Estimated by a model fitted to DFT

estimated r2SCAN+rVV10 predicts that cubic vanadium dihydride (110) on top of cubic strontium titanate (100) (remark: this method failed a lab check: work of separation) has an ideal work of separation of 1.91 J m-2. estimated r2SCAN+rVV10 predicts that Im-3m Cs(100) on Cmcm BaZnOS(010) (remark: this method failed a lab check: work of separation) has an ideal work of separation of 0.32 J m-2. estimated r2SCAN+rVV10 gives α-CdP2(100) on top of α-SeO2(100) an ideal work of separation of 0.45 J m-2. estimated r2SCAN+rVV10 predicts that monoclinic niobium ditelluride (20-1) on top of rhombohedral Bi2Te2S(0001) (remark: this method failed a lab check: work of separation) has an ideal work of separation of 0.28 J m-2. estimated r2SCAN+rVV10 gives tetragonal tin(100) on top of orthorhombic chromium monoboride (111) an ideal work of separation of 1.94 J m-2. estimated r2SCAN+rVV10 gives Fm-3m Rh2P(110) on Cmce CoGe2(201) an ideal work of separation of 2.89 J m-2. estimated r2SCAN+rVV10 gives tetragonal Ta3B2(100) on top of hexagonal zinc(0001) an ideal work of separation of 3.07 J m-2. estimated r2SCAN+rVV10 predicts that platinum(001) on dinickel silicide (210) (Co2Si structure) (remark: this method has passed no lab check, and failed one on pairs that react) has an ideal work of separation of 4.45 J m-2. estimated r2SCAN+rVV10 predicts that rock-salt neodymium monosulfide (100) on top of orthorhombic indium monosulfide (010) (remark: this method failed a lab check: work of separation) has an ideal work of separation of 1.14 J m-2. estimated r2SCAN+rVV10 gives tetragonal magnesium hydride (101) on top of cubic germanium(111) an ideal work of separation of 1.06 J m-2. estimated r2SCAN+rVV10 gives orthorhombic palladium monogermanide (011) on top of α-BiTaO4(010) (remark: this method failed a lab check: work of separation) an ideal work of separation of 0.92 J m-2. estimated r2SCAN+rVV10 predicts that P63/mmc Ho(10-11) on Pm-3m TmIn3(110) has an ideal work of separation of 2.47 J m-2. estimated r2SCAN+rVV10 gives Cmcm TaB(010) on Pm-3m PrHg(111) an ideal work of separation of 3.25 J m-2. estimated r2SCAN+rVV10 gives Fddd TiSi2(010) on I41/amd LuPO4(110) (remark: this method failed a lab check: work of separation) an ideal work of separation of 0.87 J m-2. estimated r2SCAN+rVV10 predicts that cubic yttrium phosphide (100) on top of cubic nickel monoaluminide (111) has an ideal work of separation of 2.06 J m-2. estimated r2SCAN+rVV10 gives monoclinic zirconium tritelluride (10-1) on top of trigonal calcium iodide (0001) (remark: this method failed a lab check: work of separation) an ideal work of separation of 0.2 J m-2. estimated r2SCAN+rVV10 predicts that fcc aluminum(100) on top of perovskite lanthanum rhodate (001) (remark: this method failed a lab check: work of separation) has an ideal work of separation of 3.24 J m-2. estimated r2SCAN+rVV10 gives tetragonal potassium tetrachloroplatinate (001) on top of cubic rubidium hexachlorotellurate (100) an ideal work of separation of 0.49 J m-2. estimated r2SCAN+rVV10 predicts that tetragonal MnGa(001) on top of trigonal Co2AlSi2(11-20) has an ideal work of separation of 3.49 J m-2. estimated r2SCAN+rVV10 predicts that cubic manganese selenide (100) on top of cubic ScPtSb(110) has an ideal work of separation of 1.11 J m-2. estimated r2SCAN+rVV10 predicts that cubic iron(100) on top of L12 VIr3(100) has an ideal work of separation of 5.39 J m-2. estimated r2SCAN+rVV10 predicts that cubic iron(II,III) oxide (100) on top of cubic zinc selenide (100) (remark: this method failed a lab check: work of separation) has an ideal work of separation of 1.1 J m-2. estimated r2SCAN+rVV10 predicts that Pmmn RuB2(001) on Fm-3m ScAs(100) has an ideal work of separation of 2.64 J m-2. estimated r2SCAN+rVV10 gives Fd-3m LuRh2(100) on R-3c LaAlO3(01-12) (remark: this method failed a lab check: work of separation) an ideal work of separation of 2.9 J m-2.